Surrogate-model predictions

ML-r2SCAN+rVV10 predicts that tetragonal PdHg (110) deposited on orthorhombic Cr<sub>3</sub>C<sub>2</sub> (001) has an ideal work of separation of 2.74 J/m².